Surrogate-model predictions

compound  functional  remark  W_sep [J m⁻²]
Fm-3m Co2MnSi(111) covered by C2/m NbAs2(20-1)  ML-r2SCAN+rVV10  -  3.14
P63/mcm Ti5Si3(0001) on Fm-3m NiSi2(111)  ML-r2SCAN+rVV10  -  3.22
TiAl(101)/CdF2(110) interface  ML-r2SCAN+rVV10  this method failed a lab check: a work of adhesion's change between two substrates  2.13
P6_3mc CdSe(10-10) covered by P4_2/ncm AuBr(001)  ML-r2SCAN+rVV10  -  0.23
P6_3/mmc Zr(0001) covered by Fm-3m ZrN(100)  ML-r2SCAN+rVV10  -  2.94
Fd-3m ZrW2(100) covered by Pm-3m LuPd(100)  ML-r2SCAN+rVV10  -  3.8
Fm-3m Co(100) covered by Immm V3B4(110)  ML-r2SCAN+rVV10  -  4.41
Al3Sc(111) on ZrO2(210) (polar orthorhombic hafnia structure)  ML-r2SCAN+rVV10  this method failed a lab check: a work of adhesion's change between two substrates  1.42
P63/mmc V2AlC(0001) on Cmcm Pd3S(001)  ML-r2SCAN+rVV10  -  4.09
Fd-3m LiZn(100) on Pnma BaCl2(100)  ML-r2SCAN+rVV10  this method failed a lab check: work of separation  0.46
F-43m SiGe(110) covered by P6_3/mmc Mg(10-11)  ML-r2SCAN+rVV10  this method failed a lab check: work of separation  1.8
P3221 SiO2(10-10) on P63/mmc SrIn2P2(0001)  ML-r2SCAN+rVV10  -  2.36
R-3m KSmS2(0001) covered by P6_3/mmc Tc(10-10)  ML-r2SCAN+rVV10  this method failed a lab check: work of separation  0.45
I4/mmm Sr2TiO4(110) covered by Fm-3m Cu(111)  ML-r2SCAN+rVV10  this method failed a lab check: work of separation  0.97
I4/mmm CaO2(001) on P4/mmm TlAlF4(001)  ML-r2SCAN+rVV10  -  0.22
Fm-3m YSb(100) on Pnnm CaBr2(100)  ML-r2SCAN+rVV10  this method failed a lab check: work of separation  0.58